La2Hf3Al6O19 (space group P3m1) by ML-r2SCAN+rVV10 → bulk elastic modulus 200 GPa